Properties predicted by machine learning for materials that may not exist.

Task: estimate the ML-r2SCAN meta-GGA result for GaAs(001) with an Au2Pb overlayer.
Answer: specific interfacial energy 0.50 J/m²

Q: What does ML-r²SCAN+rVV10 give for Fe(110) on Ta2C(01−12) (anti-CdI2 structure) (remark: this method failed a lab check)?
A: The ideal work of separation is 3.95 J/m².

Task: estimate the ML-r²SCAN+rVV10 result for Ti4WO11 (P21/m).
Answer: predicted energy band gap 2.31 eV

Task: estimate the ML-r2SCAN meta-GGA result for Sr2NbVO6 (C2/m).
Answer: effective mass of electrons 0.79 m_0